## amorphous tantalum silicon yttrium oxynitride (Si/(Ta+Si+Y) = 0.33, Y/(Ta+Si+Y) = 0.29, N/(N+O) = 0.35)
ML-r²SCAN results
remark: a learned potential made the glass
formation energy: -2.5 eV atom⁻¹